These notes report only estimates from a machine-learned model of what the named methods would give, not calculations or measurements. Some random noise has been added.

In the estimated r2SCAN description of P substituting for Ge at the plane of contact between Ca5Si3 and Ge(001) (remark: an idealized interface), the segregation energy per atom (most stable interface position minus a position inside the semiconductor) is about -1.3 eV.
If estimated r2SCAN is used for the In_Si substitutional defect at the boundary between Si(001) and a film of WGe2 (remark: an idealized interface), the resulting energy of segregation (dopant at the optimal interface site minus dopant in the semiconductor) is -1.39 eV.
Question: For substitutional C on the Si site in the interfacial region of PdGe (MnP type)/Si(111) (remark: an idealized interface), what is the energy of segregation (dopant at the optimal interface site minus dopant in the semiconductor) in estimated r2SCAN? Answer: about -0.9 eV.
Applied to an extra Zr atom between lattice sites at the junction of TiB2 and Si(111) (remark: an idealized interface), estimated r2SCAN gives the best-site segregation energy as about -1.8 eV.
We report the estimated r2SCAN dopant segregation energy (best interface site relative to the semiconductor interior, negative if the interface is preferred) for the WGe2 (MoSi2 type)/Si(110) heterointerface hosting a single H interstitial (remark: an idealized interface) as -0.9 eV.
When one Ta atom in an interstitial position at the junction of C49-TiSi2 and SiGe(110) (remark: an idealized interface) is treated with estimated r2SCAN, the interface segregation energy (lowest-energy interface site minus semiconductor bulk site) is about -2.8 eV.
Note that the estimated r2SCAN segregation energy for substitutional Bi at the ErBi (relaxed from COD 1539423)/Si(111) interface (remark: an idealized interface) is -1.82 eV.
The estimated r2SCAN number for the bulk-to-interface segregation energy of Ga at a site normally held by Si at the boundary between SiGe(001) and a film of Re (remark: an idealized interface) is -0.39 eV.
Checked the estimated r2SCAN best-site segregation energy for the Zn-on-Si substitution at the ZrSi/Si(110) interface (remark: an idealized interface) and got -2.11 eV.
Density functional theory with estimated r2SCAN puts the dopant segregation energy (best interface site relative to the semiconductor interior, negative if the interface is preferred) for interstitial Cu at the interface of Ge(110) with an overlayer of Y3Si5 (remark: an idealized interface) at about -1.8 eV.
In this work, the segregation energy (negative when the best interface site is more stable than a site inside the semiconductor) for a single Be atom replacing Si at the interface of Si(001) with an overlayer of Y5Ge3 (remark: an idealized interface) at the estimated r2SCAN level is -2.43 eV.
Within estimated r2SCAN, the energy of segregation (dopant at the optimal interface site minus dopant in the semiconductor) for an interstitial vanadium atom at the interface between Bi and Ge(001) (remark: an idealized interface) comes to about -1.1 eV.
Going by estimated r2SCAN, the segregation energy for an interface between TaN and Si(111) containing one vanadium atom in an interstitial position (remark: an idealized interface) should be about -1.6 eV.
